Values estimated by a neural network for materials that may not exist

[ML-r2SCAN+rVV10] K3GaBi23Sb7S42 (P-1, No. 2): CBM effective mass = 0.49 m_0
[ML-r²SCAN] Ag12PbSe3S2O12 (P2_13, No. 198): CBM effective mass = 0.94 m_0
[ML-r²SCAN] Gd4Ti3GeO14 (R-3m, No. 166): CBM effective mass = 2.30 m_0
[ML-r2SCAN+rVV10] YAlI2Br4 (P-1): CBM effective mass = 2.58 m_0
[ML-r2SCAN+rVV10] NH4AmHP3O10 (P-1, No. 2): CBM effective mass = 26.1 m_0
[ML-r²SCAN] Li3PbSb3Te7 (R3, No. 146): CBM effective mass = 0.31 m_0
[ML-r2SCAN+rVV10] ZnCd2Hg3S6 (I-4m2): CBM effective mass = 0.096 m_0
[ML-r2SCAN+U] LiNiRuO4 (Imma, No. 74): CBM effective mass = 1.84 m_0
[ML-r2SCAN+rVV10] HPOF2 (Pbca, No. 61): CBM effective mass = 1.39 m_0
[ML-r²SCAN] Cs3K2ReO6 (C2/m, No. 12): CBM effective mass = 1.09 m_0
[ML-r²SCAN] NaZn4AgF12 (Pm): CBM effective mass = 4.8 m_0
[ML-r2SCAN+U+rVV10] TlNiVBr6 (C2, No. 5): CBM effective mass = 7.5 m_0
[ML-r²SCAN] MgNbRuIn (F-43m): CBM effective mass = 0.49 m_0
[ML-r²SCAN] La3Hf3Ga6Sb5O27 (C2/m): CBM effective mass = 0.97 m_0
[ML-r2SCAN+rVV10] Ba2InAsS5 (Cmc21): CBM effective mass = 0.49 m_0
[ML-r2SCAN+rVV10] MgCeF6·6H2O (P21/c): CBM effective mass = 48 m_0
[ML-r2SCAN+rVV10] C20H15FN2O2 (P-1, No. 2): CBM effective mass = 7.4 m_0
[ML-r2SCAN+rVV10] C5H18CeClO10 (P-1, No. 2): CBM effective mass = 48 m_0
[ML-r²SCAN] Ba3TmRhO6 (R-3c, No. 167): CBM effective mass = 3.9 m_0
[ML-r2SCAN, without spin-orbit coupling, over all directions] Cd3BeSe4 (Imm2): CBM effective mass = 0.147 m_0
[ML-r2SCAN+rVV10] Sr2SBr2 (R-3m, No. 166): CBM effective mass = 0.67 m_0
[ML-r²SCAN] Li2Y8TcO16 (Pnma, No. 62): CBM effective mass = 8.0 m_0
[ML-r²SCAN] calcium chloride hydroxide (P6_3mc, No. 186): CBM effective mass = 0.45 m_0
[ML-r²SCAN] Cu4HfS4 (Pc): CBM effective mass = 0.68 m_0